ML-HSE06 hybrid DFT predicts that CuGa5Se8 (P-42m) has an ε$_∞$ of 6.99.
ML-r²SCAN+U predicts that Na2MnY2O5 (sodium manganese yttrium oxide) (C2/m) has a predicted band gap E$_g$ of 3.12 eV.
ML-r²SCAN+rVV10 gives Ca2SrAs2 (Ibam) a ΔE$_f$ of -1.32 eV/atom.
ML-r²SCAN with HSE06's shift gives amorphous Nb39Si35Y26 oxide (remark: a learned potential made the glass; this method failed a lab check) a predicted band gap energy by the Tauc method of 4.56 eV.
ML-HSE06 hybrid DFT predicts that Cs$_2$PdSn$_4$ (Ccce, orthorhombic) has a predicted band gap E$_g$ of 0.59 eV.
ML-r²SCAN with HSE06 band edges gives Mg$_{\mathrm{La}}$ in La$_2$O$_3$ (Pnma, orthorhombic) (remark: further charges may be stable) a (0/1-) thermodynamic transition level above the valence band edge of 0.83 eV.
ML-r2SCAN meta-GGA predicts that the (010) face of Ti$_2$SiBi$_2$Se$_3$S$_2$ (Pbcn, orthorhombic) has a surface energy per unit area of 0.23 J m-2.
ML-r²SCAN+rVV10 predicts that the (100) surface of Sr3EuO4 (P4/mbm) has a surface energy per unit area of 0.76 J m-2.
ML-r2SCAN meta-GGA predicts that Y2CI2 (P-3m1) has a hole eff. mass of 0.99 m₀.
ML-r²SCAN+rVV10 gives glassy Te$_{35}$Si$_{33}$Se$_{32}$ (remark: a learned potential made the glass) a formation energy per atom of -0.17 eV/atom.
ML-r2SCAN meta-GGA gives a neutral Cu vacancy in Cu3GeS4 (Pmn21) (Cu-rich) an E$_{form}$ of 1.27 eV.
ML-DD-RSH-CAM predicts that interstitial O in Sc2Ti2O7 (C2/m) (remark: further charges may be stable) has a (1+/0) thermodynamic transition level above the valence band edge of 2.39 eV.
ML-r2SCAN meta-GGA predicts that glassy Si$_{0.85}$La$_{0.15}$O$_{1.45}$N$_{0.32}$ (remark: a learned potential made the glass) has a formation energy per atom of -2.64 eV/atom.
ML-r²SCAN+rVV10 with HSE06 band edges gives the interface between V(110) and TiO2-terminated BaTiO$_3$(001) a Φ$_{Bn}$ of -0.13 eV.
ML-r2SCAN meta-GGA gives MgZnSi$_2$As$_4$ (I$\bar{4}$, tetragonal) an optical dielectric constant calculated with r2SCAN of 9.9.
ML-r2SCAN meta-GGA predicts that the (001) face of Ti$_8$GaP$_4$ (I4/m, tetragonal) has a surface energy per unit area of 1.88 J m-2.
ML-HSE06 hybrid DFT predicts that Pt$_{\mathrm{Zn}}$ in Cu$_2$ZnGeTe$_4$ (I$\bar{4}$, tetragonal) (remark: further charges may be stable) has a (0/1-) thermodynamic transition level above the valence band edge of 0.35 eV.
ML-r²SCAN+rVV10 with HSE06 band edges gives a Ta(100) contact to ML SnO (remark: this method failed a lab check) a Φ$_{Bn}$ of 1.91 eV.
ML-r²SCAN+rVV10 gives glassy WO$_3$–In$_2$O$_3$–ZnO (66.7 mol% WO$_3$, 17 mol% In$_2$O$_3$, 16.4 mol% ZnO) (remark: a learned potential made the glass) a mass per unit volume of 6.15 g/cc.
ML-r2SCAN meta-GGA predicts that Na3RhHfO5 (sodium rhodium hafnium oxide) (C2/m) has a ΔE$_f$ of -2.21 eV/atom.
ML-r²SCAN+rVV10 gives the (20-3) surface of LiSiS3 (C2/m) a surface energy per unit area of 0.21 J m-2.
ML-r2SCAN meta-GGA gives glassy SiO$_2$–Y$_2$O$_3$–MgO (69 mol% SiO$_2$, 17 mol% Y$_2$O$_3$, 14 mol% MgO) (remark: a learned potential made the glass) a formation energy per atom of -3.18 eV/atom.
ML-r2SCAN meta-GGA predicts that Va$_{\mathrm{N}}^{0}$ in HfTi$_5$N$_6$ (C2/m, monoclinic) (nitrogen chemical potential at its upper limit) has an E$_{form}$ of 3.18 eV.
ML-r²SCAN+rVV10, with HSE06's ε∞ gives C6H8MnO4S2 (P21212) a static dielectric constant of 4.53.
ML-r²SCAN+rVV10 predicts that La5InS4 (I4/m) has a bulk modulus B of 74 GPa.
ML-HSE06 on a learned potential's paths predicts that Ca interstitial migration in BiCa$_2$O$_2$(AsO$_4$) (Pnma, orthorhombic) (ion charge: 2, path: the easiest) has a barrier height for migration of 0.46 eV.
ML-r²SCAN+D3 gives glassy As$_{61}$Te$_{21}$Ge$_{18}$ (remark: a learned potential made the glass) a formation energy per atom of 0.08 eV/atom.
ML-r²SCAN+rVV10 with HSE06 band edges predicts that an Ir(111) contact to ML SnSe (remark: this method failed a lab check) has a Φ$_{Bn}$ of 0.77 eV.
ML-HSE06 hybrid DFT gives As$_{\mathrm{i}}$ in Mg$_3$GaAs$_3$ (Pnma, orthorhombic) (remark: further charges may be stable) a (0/1-) thermodynamic transition level above the valence band edge of 0.53 eV.
ML-r²SCAN+rVV10 with HSE06 band edges predicts that cubic Cu(100) on a trigonal La$_2$O$_3$(0001) substrate (remark: this method failed a lab check) has a Φ$_{Bn}$ of 2.02 eV.
ML-r²SCAN+rVV10 predicts that La$_3$GaTe$_6$ (Cmc2$_1$, orthorhombic) (calculated at 300 K) has a lattice thermal conductivity κ$_l$ in the absence of isotopic disorder of 1.52 W m⁻¹ K⁻¹.
ML-r²SCAN+rVV10 gives the (0001) surface of BiP (R3m) a surface energy per unit area of 0.46 J m-2.